Machine-learning estimates, not calculations

With surrogate r2SCAN+rVV10, we obtain for cubic Cu(111) grown on rhombohedral NaErS2(10-14) (remark: this method failed a lab check: work of separation) a work of separation W_sep of 1.09 J/m2. With surrogate r2SCAN+rVV10, we obtain for trigonal Ta2N(10-10) grown on monoclinic Pd5B2(100) a work of separation W_sep of 4.06 J/m2. Calculations on rhombohedral Sb(0001) grown on hexagonal C(0001) with surrogate r2SCAN+rVV10 yield a work of separation W_sep of 0.25 J/m2. Calculations on rhombohedral RbDyO2(10-14) grown on cubic SnTe(111) with surrogate r2SCAN+rVV10 yield a work of separation W_sep of 0.53 J/m2. Calculations on orthorhombic Ti2Se(100) grown on tetragonal Ni2B(110) with surrogate r2SCAN+rVV10 yield a work of separation W_sep of 3.86 J/m2. Calculations on tetragonal Ti5Si4(101) grown on cubic RuGe(100) with surrogate r2SCAN+rVV10 (remark: this method failed a lab check: work of separation) yield a work of separation W_sep of 3.55 J/m2. Calculations on Pm-3m Pd3Sn(111) on Im-3m Na(110) with surrogate r2SCAN+rVV10 yield a work of separation W_sep of 1.47 J/m2. With surrogate r2SCAN+rVV10, we obtain for P63/mmc Mg(10-11) on P-6m2 GaSe(0001) (remark: this method failed a lab check: work of separation) a work of separation W_sep of 0.33 J/m2. With surrogate r2SCAN+rVV10, we obtain for hexagonal CuI(10-10) grown on orthorhombic BaCu2Se2(100) a work of separation W_sep of 0.61 J/m2. Calculations on hexagonal Yb3Si5(10-11) grown on hexagonal CdBr2(0001) with surrogate r2SCAN+rVV10 (remark: this method failed a lab check: work of separation) yield a work of separation W_sep of 0.54 J/m2. With surrogate r2SCAN+rVV10, we obtain for Pm-3m FeNi3(110) on P63/mmc InSe(0001) (remark: this method failed a lab check: work of separation) a work of separation W_sep of 1.49 J/m2. Calculations on Zr(0001)/α-MoB-type WB(110) with surrogate r2SCAN+rVV10 (remark: this method has passed no lab check, and failed one on pairs that react) yield a work of separation W_sep of 4.6 J/m2. With surrogate r2SCAN+rVV10, we obtain for cubic SmRh(111) grown on cubic Be2C(111) (remark: this method failed a lab check: work of separation) a work of separation W_sep of 2.19 J/m2. With surrogate r2SCAN+rVV10, we obtain for orthorhombic CrB(021) grown on orthorhombic SrCaGe(001) (remark: this method failed a lab check: work of separation) a work of separation W_sep of 2.52 J/m2. With surrogate r2SCAN+rVV10, we obtain for TiAl(101) on SrO(001) (rock salt structure) (remark: this method failed a lab check: a work of adhesion's change between two substrates) a work of separation W_sep of 1.06 J/m2. With surrogate r2SCAN+rVV10, we obtain for P63/mmc Nb2GaC(0001) on I4/mcm Pt3Ge(101) a work of separation W_sep of 5.06 J/m2.